| crystal | symmetry | system | method | remark | ionization potential [eV] |
|---|---|---|---|---|---|
| Mg2SrN2 | P1 | (2-10)-oriented surface, from the bulk band edges | ML-DFT-r2SCAN | - | 2.99 |
| Cs3YB2O6 | P-3m1 | (01-12)-oriented surface, from the bulk band edges | ML-DFT-HSE06 | - | 4.49 |
| AlCuSeS | Cc | (010)-oriented surface, from the bulk band edges | ML-DFT-r2SCAN | - | 5.48 |
| BiSmS3 | Pnma | (100)-oriented surface, from the bulk band edges | ML-DFT-HSE06 | 4f levels left out | 6.14 |
| Pb4InCs3 | Cmcm | (010)-oriented surface, from the bulk band edges | ML-DFT-r2SCAN | - | 1.99 |
| NbCaF6 | C2/m | (100)-oriented surface, from the bulk band edges | ML-DFT-r2SCAN | - | 4.48 |
| NaBaP | P63/mmc | (10-11) surface, from the bulk band edges | ML-DFT-r2SCAN | - | 2.30 |
| PtThSi | F-43m | (100)-oriented surface, from the bulk band edges | ML-DFT-r2SCAN | - | 4.24 |
| FeLaTeO6 | C2/c | (001)-oriented surface, from the bulk band edges | ML-DFT-HSE06 | - | 5.13 |
| Cs2Co3N24 | P21/c | (100)-oriented surface, from the bulk band edges | ML-DFT-r2SCAN | - | 5.59 |
| Ni3(AsO4)2 | P21/c | (101) surface, from the bulk band edges | ML-DFT-HSE06 | - | 8.65 |
| AlFeBi2O6 | Pc | (010)-oriented surface, from the bulk band edges | ML-DFT-HSE06 | - | 7.10 |
| Ir2YF11 | Ibam | (001)-oriented surface, from the bulk band edges | ML-DFT-r2SCAN | - | 8.08 |
| CaTeGe2O6 | Pmna | (301)-oriented surface, from the bulk band edges | ML-r2SCAN+U | - | 6.47 |
| AuGe2O3(BO3) | P31m | (11-20) surface, from the bulk band edges | ML-r2SCAN+U | - | 6.47 |
| Cr4V2CsSbO13 | Pm | (10-1)-oriented surface, from the bulk band edges | ML-r2SCAN+U | - | 5.08 |
| SrNiSe2O8 | R-3 | (2-1-112)-oriented surface, from the bulk band edges | ML-r2SCAN+U | - | 8.07 |
| ScLaSe3 | Pnma | (101)-oriented surface, from the bulk band edges | ML-DFT-r2SCAN | - | 5.38 |
| LuGdO3 | Pnma | (013)-oriented surface, from the bulk band edges | ML-r2SCAN+U+rVV10 | - | 5.83 |
| SnZnRb2O4 | Pca21 | (100)-oriented surface, from the bulk band edges | ML-r2SCAN+U | - | 5.19 |
| ZnCs2H4 | Pnma | (110)-oriented surface, from the bulk band edges | ML-DFT-HSE06 | - | 5.14 |
| Al2Te2S | P41 | (100)-oriented surface, from the bulk band edges | ML-r2SCAN+rVV10 | - | 6.02 |
| Sc2GeO5 | C2/c | (110)-oriented surface, from the bulk band edges | ML-DFT-r2SCAN | - | 7.80 |
| Ag2Sr2S3 | C2/m | (310)-oriented surface, from the bulk band edges | ML-DFT-HSE06 | - | 4.81 |